None of the values below was calculated or measured; each is a machine-learned estimate of what the named method would yield. Some random noise has been added.

Entry for substitutional Ru in the first coordination shell of Nb on the Si sublattice in Si (Fd-3m): ML-predicted HSE06 binding energy (neutral pair relative to its separate neutral parts, positive if bound) = about 2.23 eV.
Result for a dopant-vacancy complex of composition BeC3V in germanium, ML-predicted HSE06 level, total binding energy (fully separated minus clustered, neutral charge states throughout): 0.9 eV.
The short answer is that the ML-predicted r2SCAN dopant segregation energy (positive if the dopant prefers the semiconductor interior to every interface site) for the Hf_i defect at the ScRu/Si(111) interface (remark: an idealized interface) is -3.0 eV.
The ML-predicted r2SCAN prediction for the relaxed work of adhesion of Ag(111) bonded to MoB(110) (α-MoB structure) with C at an areal density of 5.4 nm^-2 in between (remark: not checked against measurements) is 1.37 J/m2.
Property: pair binding energy; system: the Ni-on-Si substitution adjacent to Re at a site normally held by Si in Si (remark: all defects neutral); ML-predicted HSE06 value: 0.77 eV.
Next is the Ni(001)/X2 oxyorthosilicate-type Y2SiO5(-111) junction incorporating 0.77 ML of O (remark: this method failed a lab check: a work of adhesion's change between two substrates), where ML-predicted r2SCAN+rVV10 puts the relaxed interfacial work of separation at 0.99 J/m².
In the case of a single Zr atom replacing W immediately neighbouring a single O atom replacing S in bulk 2H-WS2, the pair binding energy (energy of the isolated neutral defects minus that of the neutral pair) from ML-predicted HSE06 is 0.2 eV.
The ML-predicted r2SCAN+rVV10 prediction for the relaxed interfacial work of separation of Zr-ended ZrB2(0001) (aluminium diboride structure) covered first with 0.58 ML of Cl and then with CuAu(101) (remark: this method has passed no lab check, and failed one on pairs that react) is 0.1 J/m².
The ML-predicted r2SCAN data give the dopant segregation energy for one H atom in an interstitial position at the interface of Os on Si(001) (remark: an idealized interface) as -1.7 eV.
Result for the Sn(100)/CoSi2(110) (fluorite structure) interface with O at 1.00 monolayer coverage (remark: this method has passed no lab check, and failed one on pairs that react), ML-predicted r2SCAN+rVV10 level, interfacial work of separation: 0.62 J/m².
